Estimated by a model fitted to DFT

formula	symmetry	system	functional	result
cubic In2O3	-	Al(In)–P(O) pair	surrogate hybrid DFT (HSE06)	association energy (positive = bound) for (Al(In)–P(O))[+1] formed from Al(In)[0] + P(O)[+1] 0.79 eV
2H-MoS2	P63/mmc	Ag(Mo)–C(S) pair	ML-predicted hybrid DFT (HSE06)	association energy (positive = bound) for (Ag(Mo)–C(S))[−1] formed from Ag(Mo)[−1] + C(S)[0] 0.99 eV